# Machine-learning estimates

Calculations on the (111) face of Sr2PtZrO6 (Fm-3m, no. 225) (from the bulk band edges) with ML-hybrid DFT (HSE06) yield an ionization potential of 5.04 eV.

With ML-r2SCAN+rVV10, we obtain for the (01-11) face of Mn2GaCrS4 (P-3m1, no. 164) (from the bulk band edges) an ionization potential of 5.08 eV.

With ML-DFT (r2SCAN), we obtain for the (210) face of LiInSb4 (Pnma, no. 62) (from the bulk band edges) an ionization potential of 4.55 eV.

With ML-hybrid DFT (HSE06), we obtain for the (11-20) face of ZnScInSe4 (R3m, no. 160) (from the bulk band edges) an ionization potential of 5.90 eV.